Approximate values: calculated results with some random noise added.

Using approximate HSE06 hybrid DFT, we find that the metastable (0/-1) defect level below the bottom of the conduction band for a S–F defect pair (SO–FO) in baddeleyite-type HfO2 (remark: a level of F_O–S_O may be missing) is -0.2 eV.
The short answer is that the approximate r2SCAN+rVV10 with HSE06 band edges hole barrier height for MoP (10-10) deposited on ZnF2 (110) (remark: this method failed a lab check: a barrier's change between two metals on one substrate) is 4.8 eV.
Estimated ΔEc (LaYO3 relative to PtP2) for a film of LaYO3 (100) on PtP2 (110) (approximate r2SCAN+rVV10 with HSE06 band edges): 3.0 eV.
System: Al in place of Ge or Si at the interface of Ge on Si0.25Ge0.75(001) (1.59×10¹⁴ per cm²) (remark: the alloy is an ordered stand-in); functional: approximate HSE06 hybrid DFT; bulk-to-interface segregation energy ΔE_seg (Si0.25Ge0.75 bulk reference): about -0.1 eV.
The approximate r2SCAN meta-GGA functional places the grain boundary segregation energy per defect for the Ir Σ11(113) grain boundary with Si substituted at the tight site at -0.14 eV.
The approximate HSE06 + SOC functional places the ΔEv (In0.125Al0.875As0.0625Sb0.9375 relative to In0.0625Al0.25Ga0.6875As0.375Sb0.625) for the In0.125Al0.875As0.0625Sb0.9375/In0.0625Al0.25Ga0.6875As0.375Sb0.625 heterojunction, pseudomorphic on GaSb(110) at -0.20 eV.
